Approximate values: calculated results with some random noise added.

Our approximate HSE06 hybrid DFT estimate of the charge-state transition level (2-/4-) referenced to the VBM for the Ge–vacancy complex (Ge$_{La}$–V$_{La}$) in A-type La$_2$O$_3$ (remark: the host may rearrange around Ge_La–v_La(-4); Ge_La–v_La(-4) may not be converged; Ge_La–v_La can rearrange into a lower defect) is about 3.36 eV.
Result for the Ge–Si complex (Ge$_{Si}$–Si$_{C}$) in 4H-SiC (remark: Ge_Si–Si_C(+1) can rearrange into a lower defect; Ge_Si–Si_C(0) can rearrange into a lower defect), approximate r2SCAN meta-GGA level, charge-state transition level (+/0) referenced to the VBM: about -0.05 eV.
For reference, the approximate r2SCAN meta-GGA charge-state transition level (0/-) referenced to the VBM for C on S's site next to a vacancy of S in 2H-MoS2 (P63/mmc) is 0.16 eV.
Going by approximate HSE06 hybrid DFT, the charge-state transition level (0/-) referenced to the VBM for the Ca–Ga complex (Ca$_{Al}$–Ga$_{Al}$) in alpha-Al$_2$O$_3$ (R-3c) should be 0.7 eV.
If approximate HSE06 hybrid DFT is used for the F–vacancy complex (F$_{O}$–V$_{O}$) in monoclinic HfO$_2$ (remark: at or just beyond a band edge in HSE06), the resulting charge-state transition level (2-/3-) referenced to the VBM is about 5.66 eV.
[approximate HSE06 hybrid DFT] The charge-state transition level (+/0) referenced to the VBM for the Zr–vacancy complex (Zr$_{Ga}$–V$_{O}$) in monoclinic Ga$_2$O$_3$ is about 3.98 eV.
With exchange and correlation described by approximate PBE0, the charge-state transition level (4+/3+) referenced to the VBM for the N–N complex (N$_{O}$–N$_{O}$) in InGaZnO$_4$ (P2/m, ordered mixed crystal) (remark: N_O–N_O(+4) can rearrange into a lower defect; N_O–N_O(+4) may not be converged; N_O–N_O(+3) may not be converged) is about 1.84 eV.
In approximate HSE06 hybrid DFT, the charge-state transition level (+/0) referenced to the VBM associated with the Si–Ti complex (Si$_{Hf}$–Ti$_{Hf}$) in hafnon (HfSiO$_4$) is about 0.41 eV.
We consider the Al–Al complex (Al$_{Sn}$–Al$_{Sn}$) in rutile SnO$_2$, for which the approximate PBE0 charge-state transition level (0/-) referenced to the VBM is 1.7 eV.
Method: approximate PBE0; property: charge-state transition level (0/-) referenced to the VBM; structure: the La–Mg complex (La$_{Hf}$–Mg$_{Hf}$) in ferroelectric orthorhombic HfO$_2$; value: 1.23 eV.
Checked the approximate PBE0 charge-state transition level (+/0) referenced to the VBM for a F interstitial in InGaZnO$_4$ (P2/m, ordered mixed crystal) (remark: F_i(+1) can rearrange into a lower defect; F_i can rearrange into a lower defect) and got about 1.19 eV.
In this work, the charge-state transition level (2-/3-) referenced to the VBM for the Be–vacancy complex (Be$_{Al}$–V$_{Al}$) in zincblende AlAs (F-43m) (remark: Be_Al–v_Al can rearrange into a lower defect) at the approximate r2SCAN meta-GGA level is about 0.53 eV.
For the charge-state transition level (0/-) referenced to the VBM of a substitutional Y impurity at the Al site in w-AlN (remark: at or just beyond a band edge in HSE06), approximate r2SCAN meta-GGA yields 5.24 eV.
The table lists the approximate HSE06 hybrid DFT charge-state transition level (0/2-) referenced to the VBM for the N–N complex (N$_{i}$–N$_{i}$) in 4H-SiC (P6$_3$mc) as 2.76 eV.
Note that the approximate PBE0 charge-state transition level (-/2-) referenced to the VBM for Ag on Zn's site next to N on O's site in wurtzite ZnO (P63mc) (remark: at or just beyond a band edge in HSE06) is about 3.00 eV.
[approximate HSE06 hybrid DFT] The charge-state transition level (2+/0) referenced to the VBM for the Cl–H complex (Cl$_{O}$–H$_{i}$) in beta-Ga$_2$O$_3$ is 4.76 eV.
For reference, the approximate HSE06 hybrid DFT charge-state transition level (+/-) referenced to the VBM for Ca on Hf's site next to interstitial H in monoclinic HfO2 (P21/c) (remark: the host may rearrange around Ca_Hf–H_i(+1)) is about 1.3 eV.
In approximate r2SCAN meta-GGA, the charge-state transition level (0/-) referenced to the VBM associated with a substitutional P impurity at the C site adjacent to a substitutional vanadium impurity at the Si site in 4H-SiC (P6$_3$mc) (remark: at or just beyond a band edge in HSE06) is 3.14 eV.
